# Approximate values from a learned model for known or invented materials (not first-principles results)

formula	functional	shortest nearest-neighbour distance across the interface [Å]
R-3m Sb(0001) on I41md TaP(001)	ML-r2SCAN+rVV10	2.77
B2 TiRe(100)/cubic CdTe(110) stack	ML-r2SCAN+rVV10	2.70
cubic CuI(110)/zircon-type TaBO$_4$(110) stack, coincidence cell 2	ML-r2SCAN+rVV10	2.02
tetragonal GeO$_2$(110)/orthorhombic Zr$_3$AlN(001) stack	ML-r2SCAN+rVV10	2.00
I41/a SrAu2O4(110) on R-3m RbErO2(0001)	ML-r2SCAN+rVV10	2.66
orthorhombic PtF$_4$(100)/hexagonal Li$_3$P(10$\bar{1}$0) stack, coincidence cell 2	ML-r2SCAN+rVV10	1.77
rhombohedral As(0001)/cubic NaF(100) stack, coincidence cell 2	ML-r2SCAN+rVV10	3.24
cubic LaRh$_2$(111)/MAX-phase Ti$_2$AlN(0001) stack	ML-r2SCAN+rVV10	2.48